Machine-learning estimates, not calculations

When a vacancy of In next to interstitial O in bixbyite In2O3 (Ia-3) is calculated with surrogate hybrid DFT (HSE06), the pairing energy (neutral pair from neutral constituents, positive = bound) is 1.52 eV.
We ran surrogate hybrid DFT (HSE06) on S on O's site next to Y on Hf's site in monoclinic HfO2 (P21/c) and found that its pairing energy (S_O (q = +4) + Y_Hf (q = -1) → (S_O-Y_Hf) (q = +3), positive = bound) is 1.22 eV.
We ran ML-estimated hybrid DFT (HSE06) on a Ga–Co defect pair (Ga_Zr–Coᵢ) in monoclinic zirconium(IV) oxide (P2₁/c, monoclinic) and found that its pairing energy (Ga_Zr (q = -1) + Coᵢ (q = -1) → (Ga_Zr-Coᵢ) (q = -2), positive = bound) is 0.66 eV.
When Hf on B's site next to a vacancy of B in BN (F-43m) is calculated with surrogate hybrid DFT (HSE06), the pairing energy (neutral pair from neutral constituents, positive = bound) is 5.85 eV.
When a Ta–Ta defect pair (TaGa–TaGa) in wurtzite gallium mononitride (P6₃mc, hexagonal) is calculated with surrogate hybrid DFT (HSE06), the pairing energy (neutral pair from neutral constituents, positive = bound) is 0.97 eV.
We ran ML-estimated hybrid DFT (HSE06) on a Mn–vacancy defect pair (MnAl–VN) in wurtzite aluminium nitride and found that its pairing energy (p-type limit, EF = Ev, positive = bound) is -1.17 eV.
When a Re–F defect pair (Re_Mo–Fᵢ) in 2H-moly disulfide (P6₃/mmc, hexagonal) is calculated with ML-predicted hybrid DFT (HSE06), the pairing energy (neutral pair from neutral constituents, positive = bound) is 1.35 eV.
We ran ML-estimated hybrid DFT (HSE06) on a La–N defect pair (LaGe–NO) in α-quartz germanium(IV) oxide (P3₁21, trigonal) and found that its pairing energy (La_Ge (q = -1) + N_O (q = 0) → (La_Ge-N_O) (q = -1), positive = bound) is 0.03 eV.